At the ML-r2SCAN+rVV10 level, a-Sr0.55Nb0.45O1.675 (remark: a learned potential made the glass) shows a modulus of elasticity in tension of 58 GPa.
According to ML-r2SCAN on a learned potential's paths, Tl migration by the vacancy mechanism in HfTl2SiSn2O7 in P-3m1 (charge: 2, path: the easiest) has a migration energy of 0.90 eV.
At the ML-r2SCAN meta-GGA level, Cu4Zn5 in I4/mmm, No. 139 shows an incompressibility of 131 GPa.
According to ML-r2SCAN meta-GGA, Mn8CoNi14Pt21 in P-4m2, No. 115 has an average linear thermal expansion coefficient at 300 K of 10.2 ppm/°C.
According to ML-r2SCAN with HSE06 band edges, As on Se's site in RhPSe in P213 (in the growth that favours it most) (remark: further charges may be stable) has an energy of defect formation with the Fermi level at the gap centre of 0.33 eV.
At the ML-r2SCAN meta-GGA level, ZrIrW8 in P4/m, No. 83 shows a predicted band gap of 0.00 eV.
At the ML-r2SCAN meta-GGA level, BaPd2Sn2 in P2_1/m, No. 11 shows a free-carrier plasma frequency of 4.14 eV.
According to ML-r2SCAN meta-GGA, Y24Al7IrO48 in P1, No. 1 has an E_form of -3.62 eV per atom.
According to ML-r2SCAN+U, CaTiMoO6 in P-31c, No. 163 (remark: without LO-TO splitting) has a maximum zone-center phonon frequency (no LO-TO splitting) of 776 cm^-1.
At the ML-r2SCAN and r2SCAN+rVV10 level, AgBr in P42/ncm shows an εs of 7.8.
At the ML-r2SCAN with hybrid band edges level, amorphous Ta0.8Zr0.2O2.4 on InGaP2 (remark: a learned potential made the glass; this method failed a lab check) shows a ΔEc (Ta0.8Zr0.2O2.4 relative to InGaP2) of 1.25 eV.
According to ML-r2SCAN with hybrid band edges, amorphous Nb0.7Mg0.3O2.05 on GaN (remark: a learned potential made the glass; this method failed a lab check) has a ΔEc (Nb0.7Mg0.3O2.05 relative to GaN) of 1.04 eV.
At the ML-r2SCAN meta-GGA level, CsPaGeO5 in C2/c shows a G of 31.8 GPa.
At the ML-r2SCAN with HSE06 band edges level, ScPt on 4H-SiC(000-1) (remark: this method failed a lab check) shows an n-type Schottky barrier of 1.68 eV.
At the ML-r2SCAN meta-GGA level, LiCu3Si in Cmcm, No. 63 shows a free-carrier plasma frequency of 6.51 eV.
According to ML-r2SCAN+rVV10, Na(110) on top of MoSi2(101) (remark: this method failed a lab check) has a W_sep of 1.51 J m-2.
According to ML-HSE06 hybrid DFT, Sn on Ga's site in BeGa2SiN4 in Fdd2 (remark: further charges may be stable) has an ε(+/0) − Ev of 4.25 eV.
According to ML-r2SCAN meta-GGA, MnCr4FeSi4 in C2221 has an E_form of -0.19 eV per atom.
At the ML model of a learned potential level, a-S4Sb18Se63Te15 shows a density ρ of 4.91 g/cm^3.
At the ML-r2SCAN meta-GGA level, the (0001) face of Ce5Ge3C in P6_3/mcm, No. 193 shows a work function of 2.43 eV.
According to ML-r2SCAN+rVV10, two-layer MnSe2 (remark: this method failed a lab check) has a work of separation W_sep of 0.316 J m-2.
At the ML-r2SCAN meta-GGA level, CaHoO(BO3) in Amm2, No. 38 shows an E_form of -3.38 eV per atom.
At the ML-r2SCAN meta-GGA level, the (0001) face of chromium disulfide (CrS2) in P6_3/mmc, No. 194 shows an E_surf of 0.07 J m-2.
At the ML-HSE06 hybrid DFT level, Cl on O's site in C14H13N5O5 in P-1 (remark: further charges may be stable) shows an ε(+/0) − Ev of 0.91 eV.